Surrogate-model predictions

Si2N2O (Cmc21), vacancy left by a missing O atom as a nearest neighbour of the S_N substitutional defect / surrogate HSE06 / neutral-state association energy 1.12 eV
β-Ga2O3 (C2/m), Li interstitial next to the Cl-on-O substitution / ML-predicted HSE06 / complex binding energy, Cl_O(+1) + Li_i(+1) → Cl_O–Li_i(+2) -0.35 eV
4H-SiC, P on Si's site next to Pt on Si's site / estimated HSE06 / association energy for P_Si(+1) + Pt_Si(0) → P_Si–Pt_Si(+1) 0.13 eV
2H-WS2, Ca_W substitutional defect as a nearest neighbour of O substituting for S / ML-estimated HSE06 / binding energy (positive if they attract) (Fermi level at the valence band's top) 1.06 eV
α-CaF2, Zr on Ca's site next to interstitial H / estimated HSE06 / binding energy (positive if they attract) (Zr_Ca(+1) + H_i(-1) → Zr_Ca–H_i(0)) 1.33 eV
C-type Sc2O3, Mg_Sc-Cu_i pair / ML-estimated HSE06 / charge-conserving binding energy for Mg_Sc(0) + Cu_i(+2) → Mg_Sc–Cu_i(+2) 0.97 eV
h-BN (P63/mmc), nearest-neighbor pair of a Na interstitial and an O_N substitution / ML-HSE06 (remark: shallow levels aren't counted) / +1/0 ionization level above the VBM 3.29 eV
diamond, Al on C's site next to F on C's site / ML-predicted HSE06 / neutral-state association energy 6.47 eV
HfSiO4 (I41/amd), Ag_Hf-Fe_Si complex / ML-HSE06 / neutral binding energy 1.47 eV
wurtzite ZnO (P63mc), interstitial Fe and a single Si atom replacing Zn side by side / estimated HSE06 / binding energy (positive if they attract) (Si_Zn(+2) + Fe_i(+2) → Si_Zn–Fe_i(+4)) -1.71 eV
c-In2O3, one Se atom in place of a host O atom in the first coordination shell of Br on the O sublattice / surrogate HSE06 / fixed-charge binding energy (q = +3) -0.19 eV
monoclinic HfO2, Br_O-Fe_i pair / estimated HSE06 / binding energy (positive if they attract) (Br_O(0) + Fe_i(0) → Br_O–Fe_i(0)) 0.57 eV